Surrogate-model predictions

We ran ML-HSE06 on a Li_In substitution beside a Be_In substitution in InGaZnO4 in P2/m (an ordered alloy) (remark: shallow levels aren't counted) and found that its energy of the -1/-2 transition above the valence band top is 1.37 eV.
When Lu on the Zr sublattice in the first coordination shell of Si at a site normally held by Zr in monoclinic ZrO2 in P21/c is calculated with surrogate HSE06 (remark: shallow levels aren't counted), the +1/0 charge-state transition energy above the VBM is 0.51 eV.
We ran ML-HSE06 on substitutional S on the C site next to one Ni atom in place of a host Si atom in 4H-SiC and found that its equilibrium binding energy at the conduction band's bottom is 1.89 eV.
We ran ML-HSE06 on a vacancy of O next to interstitial N in monoclinic HfO2 and found that its binding energy (positive if they attract) (v_O(+2) + N_i(+3) → v_O–N_i(+5)) is -0.52 eV.
We ran ML-estimated HSE06 on Cu migration by the interstitial mechanism in Al2O3 in C2/m (θ-phase, charge 0) and found that its migration barrier is 0.12 eV.
When the Mg_Al-P_Al complex in wurtzite AlN is calculated with ML-predicted HSE06, the binding energy (positive if they attract) (Mg_Al(-1) + P_Al(0) → Mg_Al–P_Al(-1)) is 0.3 eV.
When a single P atom replacing Hf with substitutional Sr on the Hf site as its nearest neighbour in Hf0.5Zr0.5O2 in hafnia's polar orthorhombic form, with Hf and Zr in alternate (001) planes is calculated with ML-HSE06, the fixed-charge binding energy (q = -1) is 1.02 eV.
When I on N's site next to interstitial Cr in wurtzite GaN in P63mc is calculated with ML-predicted HSE06, the binding energy (positive if they attract) (between neutral defects) is 0.49 eV.
We ran ML-estimated HSE06 hybrid DFT on a vanadium interstitial next to a molybdenum substitutional on germanium in quartz-type GeO2 and found that its binding energy of the complex for EF at the CBM (positive means attraction) is 1.2 eV.
We ran ML-HSE06 on Na on Ga's site next to W on Ga's site in monoclinic Ga2O3 (remark: shallow levels aren't counted) and found that its transition level below conduction band (+1/0) is 1.58 eV.
When the S interstitial in charge state -2 in wurtzite BeO is calculated with ML-estimated HSE06, the hopping barrier for long-range diffusion is 2.26 eV.
We ran ML-estimated HSE06 on a complex of the F_Si substitutional defect and substitutional Al on the Ge site at nearest-neighbour separation in zinc-blende SiGe in F-43m (an ordered alloy) (remark: shallow levels aren't counted) and found that its ε(+2/+1) − E_V is 0.33 eV.